BaGeTeO6 (P312, no. 149), V_{Te} center by ML-r²SCAN with HSE06 band edges (remark: further charges may be stable) → transition level above valence band (+1/0) 2.33 eV
PtMg(CO3)2 (P21) by ML-DFT-r2SCAN → hole mass 5.8 m_e